Task: estimate the ML-RPBE result for a (0 0 1) slab of monoclinic Ga₇Lu₅ in C2/m.
Answer: energy of hydrogen adsorption with the revised Perdew–Burke–Ernzerhof (RPBE) functional -0.3 eV

Q: What does an ML model of the study of a defect (r²SCAN, against HSE06's band edges) give for a Cu interstitial defect (Cuᵢ) in triclinic Mg₂BaC₂O₇ in P1 (remark: further charges may be stable)?
A: The mid-gap defect formation energy in the most favourable chemical-potential limit is 2.8 eV.

Q: What does ML-r²SCAN+rVV10 give for orthorhombic Bi₄Pd₃Sr₂ in Fmmm?
A: The estimated VBM–CBM gap is 0.0 eV.

Task: estimate the ML-HSE06 result for SmAc3(GaO3)4 in P1 (remark: 4f levels left out).
Answer: estimated VBM–CBM gap 5.3 eV

Q: What does ML-r²SCAN+rVV10 give for monoclinic ordered Sn₀.₂₅Ge₀.₇₅Te in Pm?
A: The hole effective mass mp* is 0.21 m0.

Q: What does ML-r²SCAN+rVV10 give for amorphous As₃₇Ge₇In₆Se₅₀ (remark: a learned potential made the glass)?
A: The material density is 4.6 g/cm3.

Task: estimate the ML-r2SCAN result for a (1 0 2) slab of Dion–Jacobson Nb₃Sr₂RbO₁₀ (from the bulk band edges).
Answer: ionisation energy 6.1 eV

Task: estimate the ML-HSE06 result for Sb on the K site (SbK) in cubic K₃SbO₃ in I-43m (remark: further charges may be stable).
Answer: charge-state transition level (+/0) referenced to the VBM 2.0 eV